| compound | symmetry | system | theory | remark | result |
|---|---|---|---|---|---|
| Fm-3m Ni(111) on P42/mnm SnO2(110) | - | - | ML-r2SCAN+rVV10 | this method failed a lab check | work of separation 1.9 J/m² |
| Y7Ir3S4 | P4/mmm | - | ML-r²SCAN | - | plasma frequency 3.2 eV |
| YAgSn | F-43m | - | ML-r²SCAN | - | shear modulus 40 GPa |
| CuAlO2 | P6_3/mmc | Mg-on-Cu substitution (Mg_Cu) | ML-r2SCAN with HSE06 band edges | further charges may be stable | transition level above valence band (+1/0) 2.6 eV |
| (031) SnSm2O5 surface | Pnma | - | ML-r²SCAN | 4f levels left out | ionization potential 6.1 eV |
| La2ZnSe4 | P6_3mc | - | an ML model of an optimally tuned hybrid with spin-orbit coupling | - | predicted band gap 2.6 eV |
| interface of BiScO3 with La0.5Bi0.5ScO3 on La0.5Bi0.5ScO3(001) | - | - | an ML model of a dielectric-dependent hybrid with spin–orbit coupling | this method failed a lab check | electron barrier from the first layer into the second 0.3 eV |
| Pt on N-terminated diamond (111) | - | - | ML-r²SCAN | - | interface energy 4.9 J/m² |
| MoSi2 on Ge (110) | - | - | ML-r²SCAN | - | interface energy 1.8 J/m² |
| R-3m RbSmS2(0001) on R-3m Ba3V2O8(01-12), fit 2 | - | - | ML-r2SCAN+rVV10 with HSE06 band edges | 4f levels left out | valence offset (film less substrate) 4.0 eV |
| Cu2La2SeS3 | C2 | Se-on-S antisite defect (Se_S), optimal growth conditions for forming the defect | ML-r2SCAN with HSE06 band edges | further charges may be stable | formation energy with Fermi level in mid gap 0.1 eV |
| α-Ti3AlC2 (0001)/rhombohedral Y6WO12 (10-11) interface | - | - | ML-r2SCAN+rVV10 with HSE06 band edges | this method failed a lab check | electron barrier 0.3 eV |
| RbTcS4 | I4_1/a | F-on-S substitution (F_S) | ML-HSE | further charges may be stable | transition level above valence band (+1/0) 0.8 eV |
| Ca(001) on Pd2Si(10−11) (Fe2P structure) | - | - | ML-r2SCAN+rVV10 | this method failed a lab check | work of separation 2.3 J/m² |
| P in the Al matrix (T = 900 K) | - | - | ML-r²SCAN | - | free energy of segregation to grain boundaries -0.6 eV |
| Pr5Ta3 | P6_3/mcm | - | ML-r²SCAN | 4f levels left out | predicted band gap 0.0 eV |
| SrO (001) (rock salt structure)/Cd (0001) interface | - | - | ML-r2SCAN+rVV10 with HSE06 band edges | - | electron barrier 2.3 eV |
| Hf on GaSb (100) | - | - | ML-r²SCAN | - | interface energy 0.0 J/m² |
| rhombohedral Ti2O3 (0001)/hexagonal GaN (10-10) interface | - | - | ML-r2SCAN+rVV10 with HSE06 band edges | this method failed a lab check | electron barrier 0.6 eV |
| BiOS | Cmce | N-on-S substitution (N_S) | ML-r2SCAN with HSE06 band edges | further charges may be stable | transition level above valence band (0/-1) 0.3 eV |
| Ca2HfZrS6 | P21/c | (10-1) surface, from the bulk band edges | ML-r2SCAN+rVV10 | - | ionization potential 6.1 eV |
| chalcopyrite BeGeP2 | - | O-on-P substitution (O_P) | ML-HSE | further charges may be stable | transition level above valence band (0/-1) 1.1 eV |
| YIrSi | Pnma | - | ML-r²SCAN | - | resistivity at 300 K 58 μΩ cm |
| Y10RhAl3 | P6_3/mmc | - | ML-r²SCAN | - | formation energy -0.4 eV/atom |